Cs4WS5 in P2_1, W_S / ML-DD-RSH-CAM (remark: further charges may be stable) / transition level above valence band (+1/0): 2.01 eV
BeCdSn2As4 in I-4, Ni on As's site / ML-HSE06 (remark: further charges may be stable) / transition level above valence band (+1/0): 0.01 eV
Ag2HgGeTeS3 in Cm, S on Te's site / ML-HSE06 (remark: further charges may be stable) / transition level above valence band (+1/0): 0.07 eV
ordered CdGeAs0.5P1.5 in C2, Vac_Ge / ML-HSE06 (remark: further charges may be stable) / transition level above valence band (+1/0): 0.26 eV
SbAs3Te6 in P2_1/m, Mo_As / ML-r2SCAN+rVV10 with HSE06 band edges (remark: further charges may be stable) / transition level above valence band (+1/0): 0.27 eV
calcium metaniobate in Pbcn, La_Ca / ML-r2SCAN with HSE06 band edges (remark: further charges may be stable) / transition level above valence band (+1/0): 4.43 eV
Bi2ZrO5 in P1, Bi_Zr / ML-r2SCAN with HSE06 band edges (remark: further charges may be stable) / transition level above valence band (+1/0): 1.02 eV
Bi2TiO5 in Pnma, Cl_O / ML-r2SCAN with HSE06 band edges (remark: further charges may be stable) / transition level above valence band (+1/0): 2.97 eV
magnesium germanium nitride in I-42d, Sb_Ge / ML-r2SCAN with HSE06 band edges (remark: further charges may be stable) / transition level above valence band (+1/0): 3.48 eV
AlBS3 in Cmc2_1, Al_B / ML-r2SCAN+rVV10 with HSE06 band edges (remark: further charges may be stable) / transition level above valence band (+1/0): 0.26 eV
ordered Cs0.5Na0.5Ge0.5Si2.5As3 in P2_1/m, Na_i / ML-r2SCAN+rVV10 with HSE06 band edges (remark: further charges may be stable) / transition level above valence band (+1/0): 1.73 eV
CdMoUO6 in P-421m, Cd on U's site / ML-HSE06 (remark: further charges may be stable) / transition level above valence band (+1/0): 0.69 eV
Y3CuO6 in P-1, Cl_O / ML-r2SCAN with HSE06 band edges (remark: further charges may be stable) / transition level above valence band (+1/0): 1.22 eV
WSe2 in R3m, interstitial Se / ML-HSE06 (remark: further charges may be stable) / transition level above valence band (+1/0): 0.07 eV
Sr4Ta2O9 in P2_1, I_O / ML-r2SCAN with HSE06 band edges (remark: further charges may be stable) / transition level above valence band (+1/0): 4.42 eV
KCdSb in P4/nmm, Sb vacancy / ML-r2SCAN+rVV10 with HSE06 band edges (remark: further charges may be stable) / transition level above valence band (+1/0): 0.32 eV
H21C13BrN2O3 in P-1, O vacancy / ML-HSE06 (remark: further charges may be stable) / transition level above valence band (+1/0): 0.54 eV
AuInP2Se6 in P-31c, Cl_Se / ML-HSE06 (remark: further charges may be stable) / transition level above valence band (+1/0): 0.88 eV
ordered Mg0.5Zn0.5Se in P-4m2, Al_Zn / ML-r2SCAN+rVV10 with HSE06 band edges (remark: further charges may be stable) / transition level above valence band (+1/0): 2.92 eV
Ca4P6O19 in P-1, S_O / ML-HSE06 (remark: further charges may be stable) / transition level above valence band (+1/0): 1.36 eV
Ca3Ge2P4 in P2_1/c, S_P / ML-DD-RSH-CAM (remark: further charges may be stable) / transition level above valence band (+1/0): 1.41 eV
sodium selenide in Fm-3m, vanadium-for-sodium substitution / ML-HSE06 (remark: further charges may be stable) / transition level above valence band (+1/0): 2.72 eV
calcium orthovanadate in R-3m, O_i / ML-HSE06 (remark: further charges may be stable) / transition level above valence band (+1/0): 1.30 eV
lutetium niobate in C2/c, H_i / ML-HSE06 (remark: further charges may be stable) / transition level above valence band (+1/0): 4.00 eV